Machine-learning estimates, not calculations

When migration of the As interstitial in O1 Zn1 (net charge +5) is calculated with ML-estimated HSE06, the migration barrier is 2.03 eV.

We ran estimated r²SCAN on migration of the Te_O–V_O pair in α-quartz GeO2 in P3121, trigonal (net charge 0) and found that its migration barrier is 3.72 eV.

We ran estimated HSE06 on S migration by the interstitial mechanism in ZnSe in F-43m (zinc-blende, charge 0) and found that its migration barrier is 0.7 eV.

We ran surrogate HSE06 on migration of the N_Si–V_Si pair in 3C-SiC in F-43m, cubic (triply positive) and found that its migration barrier is 6.86 eV.

When migration of the Au interstitial in hexagonal La2O3 in P-3m1, trigonal (triply positive) is calculated with ML-r²SCAN, the migration barrier is 1.4 eV.

When Zr migration by the vacancy mechanism in ZnTe in F-43m (zinc-blende, on Zn's site, paired with a vacancy of Zn, charge 0) is calculated with surrogate r²SCAN, the migration barrier is 1.48 eV.

When migration of the Br interstitial in monoclinic HfO2 in P21/c, monoclinic (triply positive) is calculated with estimated r²SCAN, the migration barrier is 2.32 eV.

We ran estimated r²SCAN on C migration by the interstitial mechanism in In2O3 in Ia-3 (bixbyite, charge +2) and found that its migration barrier is 1.58 eV.